KLiZnSe₂ (No. 119) by ML-r2SCANh (remark: without LO-TO splitting) => highest Γ-point phonon frequency 379 cm⁻¹
CoTiMoO₆ (No. 163) by ML-r2SCAN+U (remark: without LO-TO splitting) => highest Γ-point phonon frequency 780 cm⁻¹
PbSeO3 (P21/m) by ML-r2SCAN+rVV10 (remark: without LO-TO splitting) => highest Γ-point phonon frequency 785 cm⁻¹
Ti₉AlIn₂Se₂O (No. 12) by ML-r²SCAN (remark: without LO-TO splitting) => highest Γ-point phonon frequency 479 cm⁻¹